| crystal | functional | remark | estimated Tauc gap [eV] |
|---|---|---|---|
| a-Hf0.64Zr0.29Y0.07O1.658N0.205 | ML-r2SCAN with HSE06's shift | a learned potential made the glass; this method failed a lab check | 4.1 |
| amorphous 64.9ZrO2·21.6Ta2O5·13.5La2O3 | ML-r2SCAN with HSE06's shift | a learned potential made the glass; this method failed a lab check | 5.0 |